Surrogate-model predictions for possibly hypothetical materials (not simulated directly)

- ZrNi4Ge8 (I4/mmm): ML-DFT (r2SCAN) bare plasma frequency ωpl 4.0 eV
- W2C (101) contact to CaMoO4 (101): ML-r2SCAN+rVV10 with HSE06 band edges (remark: this method failed a lab check) Schottky barrier height for electrons 0.5 eV
- Sn2Sb2Te4S (P-3m1): ML-HSE06+D3 predicted electronic band gap 0.3 eV
- lithium cobalt oxide (R-3m): ML-DFT (r2SCAN) bulk modulus B 163 GPa